Surrogate-model predictions

| Formula | Method | Remark | Interfacial work of separation [J/m^2] |
|---|---|---|---|
| rhombohedral NiS(11-20)/tetragonal MoSi2(101) stack | estimated r2SCAN+rVV10 | - | 2.13 |
| cubic Ir(111)/tetragonal LaOF(100) stack | estimated r2SCAN+rVV10 | this method failed a lab check: work of separation | 1.09 |